ML estimates for known or invented materials.

ML-r2SCAN+rVV10 run on rubidium calcium chloride Rb₆CaCl₈ [R3̄] finished: average electron effective mass = 0.47 m₀
ML-r2SCAN+rVV10 run on Ti3Cr2WO15 [P-3m1] finished: average electron effective mass = 1.15 m₀
ML-r2SCAN+rVV10 run on Ba2MgP2 [Ibam] finished: average electron effective mass = 0.45 m₀
ML-r²SCAN run on AgGa(TeO₄)₂ [Pc] finished: average electron effective mass = 0.33 m₀
ML-r²SCAN run on actinium lithium chromium oxide AcLiCr₂O₈ [P3̄m1] finished: average electron effective mass = 3.6 m₀
ML-r2SCAN+rVV10 run on CuS2Cl [P21/c] finished: average electron effective mass = 1.40 m₀
ML-r²SCAN run on Ca₄TeC₅ [P6̄m2] finished: average electron effective mass = 0.73 m₀
ML-r2SCAN+rVV10 run on CdIn₂I₂Cl₂ [I4/mcm] finished: average electron effective mass = 0.46 m₀
ML-r2SCAN+rVV10 run on Rb₃ClF₂ [C2/m] finished: average electron effective mass = 0.49 m₀
ML-r2SCAN+rVV10 run on cadmium beryllium telluride CdBeTe₂ [I4̄2d] finished: average electron effective mass = 0.37 m₀
ML-r²SCAN run on BaNdMgCu₃Te₅ [P1̄] finished: average electron effective mass = 0.52 m₀
ML-r2SCAN+rVV10 run on Ba₂HgTe₂F₂ [P4̄m2] finished: average electron effective mass = 0.29 m₀
ML-r2SCAN+rVV10 run on KCaCdBr5 [C2/c] finished: average electron effective mass = 0.45 m₀
ML-r²SCAN run on CsRbAt2O6 [Fdd2] finished: average electron effective mass = 0.53 m₀
ML-r2SCAN+rVV10 run on Mg₂SnAsN [P2₁/m] finished: average electron effective mass = 0.266 m₀
ML-r2SCAN+U run on ZnCa₇Mn₅Ti₃O₂₄ [Cm] finished: average electron effective mass = 0.55 m₀
ML-r2SCAN+rVV10 run on MgZn2As2 [P-3m1] finished: average electron effective mass = 0.202 m₀
ML-r²SCAN run on La₂B₈Te₁₅ [P1̄] finished: average electron effective mass = 1.27 m₀
ML-r²SCAN run on Sr₂InIO₆ [C2/m] finished: average electron effective mass = 0.44 m₀
ML-r²SCAN run on barium indium fluoride BaIn₂F₆ [C2/c] finished: average electron effective mass = 0.99 m₀
ML-r²SCAN run on potassium scandium lutetium oxide K₃Sc₂LuO₆ [P1̄] finished: average electron effective mass = 0.94 m₀
ML-r2SCAN+rVV10 run on indium aluminum nitride In₂AlN₃ [Imm2] finished: average electron effective mass = 0.145 m₀
ML-r2SCAN+rVV10 run on Ca₄Te₃O [R3̄] finished: average electron effective mass = 0.69 m₀
ML-r2SCAN+rVV10 run on K3Ca2YbBiSb2 [P-1] finished: average electron effective mass = 0.43 m₀